Learned estimates of DFT results for materials that may not exist (not calculations):

Calculations on a Pb2TaO2(SeO3)2Cl(100) slab (P21) (from the bulk band edges) with ML-HSE06 yield an ionisation energy of 7.56 eV.